Crystal & Space group & Method & Predicted minimum direct energy gap [eV] \\
\hline
Al5F22LiTl6 & No. 5 & ML-DFT-HSE06 & 5.75 \\
Ba3PbCl8 & I4/mmm & ML-DFT-HSE06 & 5.65 \\
NbO4Rb3 & No. 12 & ML-DFT-HSE06 & 5.34 \\
HIOSi & No. 160 & ML-r²SCAN+rVV10 & 4.01 \\